Surrogate-model predictions

ML-predicted HSE06 run on wurtzite AlN, Ca on Al's site next to Mn on Al's site finished: defect-pair binding energy for Ca_Al(-1) + Mn_Al(+1) → Ca_Al–Mn_Al(0) = 0.84 eV
ML-HSE06 run on 4H-SiC, Cl_C-S_Si complex finished: defect-pair binding energy for Cl_C(-1) + S_Si(0) → Cl_C–S_Si(-1) = 2.12 eV
surrogate HSE06 run on theta-Al2O3, single Al interstitial directly beside the O-on-Al substitution (remark: shallow levels aren't counted) finished: +2/0 ionization level above the VBM = 3.62 eV
ML-estimated HSE06 run on monoclinic HfO2, nearest-neighbour pair of one Be atom in an interstitial position and Cd at a site normally held by Hf finished: pair binding energy (Cd_Hf(-2) + Be_i(0) → Cd_Hf–Be_i(-2)) = 0.5 eV
ML-HSE06 run on alpha-quartz SiO2 [P3221], interstitial H atom and Al substituting for Si on neighbouring sites finished: fixed-charge binding energy for Al_Si(-1) + H_i(+1) → Al_Si–H_i(0) = 1.68 eV
ML-HSE06 run on SiGe [F-43m], Al_i in charge state +3, ordered zinc-blende finished: energy barrier for diffusion (excluding formation) = 0.97 eV
estimated HSE06 run on zinc-blende GaP, substitutional Zr on the Ga site in the first coordination shell of the V_P defect finished: binding energy when E_F lies at the conduction band's bottom = 1.88 eV
ML-HSE06 run on wurtzite GaN [P63mc], one C atom in an interstitial position paired with a single Zr atom replacing Ga at nearest-neighbour distance (remark: shallow levels aren't counted) finished: transition level above valence band (+3/+2) = 0.56 eV
ML-HSE06 run on monoclinic ZrO2, Ba on the Zr sublattice and Sc at a site normally held by Zr on neighbouring sites (remark: shallow levels aren't counted) finished: E_C − ε(0/-1) = 4.3 eV
ML-predicted HSE06 run on CuAu-I ordered InGaAs2 [P-4m2], one Be atom in an interstitial position and the Ni interstitial side by side, an ordered alloy (remark: shallow levels aren't counted) finished: thermodynamic charge transition level (+2/0) from the valence band = 0.58 eV
ML-estimated HSE06 run on diamond (C), Li on the C sublattice adjacent to As on the C sublattice finished: complex binding energy, As_C(+1) + Li_C(0) → As_C–Li_C(+1) = 2.74 eV
estimated HSE06 run on germanium, Cu on Ge's site next to Zn on Ge's site finished: association energy for Cu_Ge(-1) + Zn_Ge(-2) + 2 h⁺ → Cu_Ge–Zn_Ge(-1) = 0.58 eV